Estimated by a model fitted to DFT

estimated r²SCAN+rVV10 run on I4/mmm TiAl3(001) on P212121 Ag2GeO3(001) (remark: this method failed a lab check: work of separation) finished: work of separation = 2.96 J/m^2
estimated r²SCAN+rVV10 run on orthorhombic La₃TaO₇(100) on tetragonal CaHBr(001) finished: work of separation = 0.34 J/m^2